Estimates, from a fitted model

# ML-estimated elastic constant C44 [GPa]; ML-estimated bulk modulus B [GPa]; ML-estimated Debye temperature [kelvins]; ML-estimated melting point [K]; ML-estimated volume per atom V₀ [Å³/atom]
EuO<sub>4</sub>Sb: 67 150 407 1839 13.02
KLi3Cr2O8: 18.8 34 369 960 13.70
K2AgBiCl6: 7.8 25 169 711 29.3
Zr<sub>1.59</sub>Ni<sub>2.41</sub> [Fm-3m]: 42.1 140 292 1441 15.10
Nb<sub>0.8</sub>Mo<sub>0.2</sub>: 30.0 190 290 2424 17.41
Mg<sub>0.99</sub>Mn<sub>0.01</sub>O<sub>2</sub>H<sub>2</sub>: 21.8 41 576 1013 8.19
Br<sub>3</sub>Co: 5.6 15 147 503 26.4
Ti<sub>0.42</sub>V<sub>0.58</sub>: 38.9 130 303 1664 15.36
AsBSe<sub>4</sub>: 14.2 18 174 738 24.7
Mn<sub>1.7</sub>Cd<sub>0.3</sub>: 86 100 355 1335 14.20
Sb<sub>0.92</sub>As<sub>0.08</sub>: 32.2 41 205 777 29.6
Fe1.2Cr1.8O4: 85 190 533 2179 10.49
Ge3P4: 43.6 52 371 1049 20.5
Nb<sub>10.4</sub>Ni<sub>2.6</sub>: 48.6 200 313 1723 16.61
PtBe4Al: 124 170 615 1805 9.91
K2SCl6: 9.8 17 202 728 26.1
Ti<sub>0.88</sub>V<sub>0.12</sub>: 47.2 100 325 1616 17.13
GaO<sub>4</sub>V: 50 110 514 1305 11.91
Cu<sub>0.98</sub>Au<sub>0.02</sub>: 75 140 336 1310 11.88
Fe<sub>2</sub>O<sub>7</sub>Ti<sub>2</sub>: 79 200 608 1791 10.65
GaAg2Fe: 56 110 233 986 15.42
HfS<sub>12</sub>: 5.7 12 188 566 25.5
Cl<sub>2</sub>CsRb: 5.6 17 165 895 35.8
Co<sub>0.91</sub>Sn<sub>0.09</sub>: 104 170 408 1506 11.93
Ir<sub>3</sub>Rh<sub>6</sub>Sr: 117 220 359 2035 15.57
Ge<sub>3</sub>Re<sub>5</sub>: 73 250 292 1932 14.81
CrCs<sub>3</sub>F<sub>6</sub>: 11.7 30 213 1115 20.8
W<sub>0.9</sub>O<sub>0.1</sub>: 134 320 326 2916 14.95
Al<sub>4</sub>Ce<sub>6</sub>Fe<sub>3</sub>Pr<sub>5</sub>: 22.1 49 180 968 26.0